Surrogate-model predictions

Formula	Symmetry	System	Method	Remark	Result
θ-Al2O3	C2/m	Fe on Al's site next to I on O's site	ML-HSE06	shallow levels aren't counted	(0/1-) thermodynamic transition level above the valence band edge 5.8 eV
ferroelectric orthorhombic HfO₂	-	complex of a La dopant on a Hf site and a Be dopant on a Hf site (La_{Hf}–Be_{Hf})	ML-estimated HSE06	shallow levels aren't counted	(1+/0) thermodynamic transition level above the valence band edge 0.75 eV
4H-CSi	P6₃mc, hexagonal	complex of Cu at an interstitial site and a Cl dopant on a C site (Cuᵢ–Cl_{C})	ML-predicted HSE06	shallow levels aren't counted	(1+/0) thermodynamic transition level above the valence band edge 2.48 eV